Output of a DFT surrogate for materials that may not exist (not calculations):

ML-r2SCAN run on BeSi (R3m) finished: intraband plasma frequency = 4.92 eV